Estimated by a model fitted to DFT

Task: estimate the ML-predicted HSE06 result for the Al_Si-N_Si pair in 4H-SiC (remark: shallow levels aren't counted).
Answer: energy of the 0/-1 transition above the valence band top 2.4 eV

Task: estimate the estimated HSE06 hybrid DFT result for a cadmium-for-hafnium substitution next to a vanadium interstitial in ferroelectric orthorhombic hafnium(IV) oxide (remark: shallow levels aren't counted).
Answer: (+3/+1) thermodynamic transition level above the valence band edge 0.53 eV

Q: What does surrogate HSE06 give for substitutional Sr on the Al site and a vacancy on the Al sublattice side by side in corundum (Al2O3) (remark: shallow levels aren't counted)?
A: The +1/0 charge-state transition energy above the VBM is 1.2 eV.

Q: What does ML-predicted HSE06 give for the Li_Mg-F_i complex in MgO (space group Fm-3m) (remark: shallow levels aren't counted)?
A: The E(0/-1) − E_VBM is 1.47 eV.

Task: estimate the ML-HSE06 result for the La monovacancy directly beside the C_O substitutional defect in rhombohedral LaAlO3 (remark: shallow levels aren't counted).
Answer: ε(+1/-1) above the valence band maximum 3.24 eV

Q: What does estimated HSE06 give for a vacancy on the Si site beside Zn replacing a Si atom in α-quartz SiO2 (remark: shallow levels aren't counted)?
A: The -4/-6 level relative to the VBM is 6.17 eV.

Q: What does ML-estimated HSE06 give for Si on the O site beside N on the O site in rutile TiO2 (space group P42/mnm) (remark: shallow levels aren't counted)?
A: The position of the +1/-1 level above the VBM is 2.79 eV.

Q: What does ML-predicted HSE06 give for the Be_Zr-F_O complex in ZrSiO4 (space group I41/amd) (remark: shallow levels aren't counted)?
A: The thermodynamic charge transition level (+2/+1) from the valence band is 0.27 eV.

Task: estimate the estimated HSE06 result for the Ti_Si-Zr_Si complex in β-Si3N4 (remark: shallow levels aren't counted).
Answer: -1/-2 level, VBM-referenced 4.7 eV

Q: What does ML-estimated HSE06 give for a single Na atom replacing Ga next to an interstitial O atom in InGaZnO4 (space group P2/m) (an ordered alloy) (remark: shallow levels aren't counted)?
A: The transition level above valence band (+2/+1) is 0.13 eV.

Q: What does estimated HSE06 give for Mn on Hf's site next to interstitial Cu in HfZrO4 (space group Pc) (an ordered alloy) (remark: shallow levels aren't counted)?
A: The energy of the -1/-2 transition above the valence band top is 4.46 eV.

Task: estimate the surrogate HSE06 result for the Fe_La-Cu_i pair in hexagonal La2O3 (remark: shallow levels aren't counted).
Answer: transition level for -3/-4 relative to the VBM 5.04 eV